Calculated results with some random noise added

approximate HSE06 hybrid DFT gives a N dopant on an O site adjacent to an O vacancy in monoclinic hafnium oxide (remark: the host may rearrange around N_O–v_O(+5); the host may rearrange around N_O(+3)) a binding energy (positive if they attract) (N_O(+3) + v_O(+2) → N_O–v_O(+5)) of -0.91 eV.